Surrogate-model predictions

According to ML-estimated r2SCAN+rVV10, Co (110) [Fm-3m] with a Nb5Ge3 (211) [I4/mcm] overlayer has a work of separation of 4.06 J/m².
According to ML-estimated r2SCAN+rVV10, TiN (001) bonded to BaWO4 (101) (remark: this method failed a lab check: a work of adhesion's change between two substrates) has a work of separation of 0.66 J/m².
According to ML-estimated r2SCAN+rVV10, Fm-3m HoTe(100) on Fm-3m Mg2Si(110) (remark: this method failed a lab check: work of separation) has a work of separation of 1.18 J/m².
At the ML-estimated r2SCAN+rVV10 level, BaMg2As2 (0001) [P-3m1] with a ZrB12 (100) [Fm-3m] overlayer (remark: this method failed a lab check: work of separation) shows a work of separation of 1.76 J/m².
According to ML-estimated r2SCAN+rVV10, TiTe2 (0001) [P-3m1] with a TiSi (001) [Pnma] overlayer has a work of separation of 1.14 J/m².
At the ML-estimated r2SCAN+rVV10 level, I4/mcm CoSn2(110) on P6/mmm ThIr5(0001) shows a work of separation of 4.26 J/m².
According to ML-estimated r2SCAN+rVV10, P4/mmm TiAl(110) on P63mc CdBr2(0001) (remark: this method failed a lab check: work of separation) has a work of separation of 0.32 J/m².
At the ML-estimated r2SCAN+rVV10 level, TiN (100) [Fm-3m] with a CoPt (101) [P4/mmm] overlayer shows a work of separation of 2.28 J/m².
At the ML-estimated r2SCAN+rVV10 level, Ti (0001) [P63/mmc] with a Ru2Si (001) [Pnma] overlayer shows a work of separation of 5.36 J/m².
According to ML-estimated r2SCAN+rVV10, CuInS2 (110) [I-42d] with a PtGe2 (010) [Pnnm] overlayer (remark: this method failed a lab check: work of separation) has a work of separation of 1.27 J/m².
According to ML-estimated r2SCAN+rVV10, MgGeAs2 (110) [I-42d] with a TiSi2 (010) [Fddd] overlayer (remark: this method failed a lab check: work of separation) has a work of separation of 1.52 J/m².
According to ML-estimated r2SCAN+rVV10, I4/mmm Hf3Te2(001) on Fm-3m K2Se(110) (remark: this method failed a lab check: work of separation) has a work of separation of 0.27 J/m².
According to ML-estimated r2SCAN+rVV10, Fm-3m Co2FeSi(110) on Pmc21 InGaN2(100) [wurtzite (11-20)] (remark: this method failed a lab check: work of separation) has a work of separation of 2.75 J/m².
At the ML-estimated r2SCAN+rVV10 level, CuBSe2 (101) [I-42d] with an YVO4 (100) [I41/amd] overlayer shows a work of separation of 0.59 J/m².
According to ML-estimated r2SCAN+rVV10, P63/mcm Ti5Si3(0001) on P21/m V2O5(001) (remark: this method failed a lab check: work of separation) has a work of separation of 4.4 J/m².
According to ML-estimated r2SCAN+rVV10, P63/mmc Os(10-11) on I41md TaAs(101) has a work of separation of 4.6 J/m².